# Predictions of a model fitted to DFT for real and hypothetical materials

We ran ML-DFT (r2SCAN) on a Pt3Sc electrode on a-ZrO2, with 2 O/nm² at the interface (remark: a learned potential made the glass; this method failed a lab check) and found that its effective work function is 4.67 eV.